Estimated by a model fitted to DFT

At the surrogate r2SCAN+rVV10 level, tetragonal TiGa₃(001)/rosiaite-type PbSb₂O₆(101̄2) (remark: this method failed a lab check: work of separation) shows a separation work of 2.37 J/m².
According to surrogate r2SCAN+rVV10, hexagonal MoP(101̄1)/hexagonal WSe₂(0001) (remark: this method failed a lab check: work of separation) has a separation work of 0.84 J/m².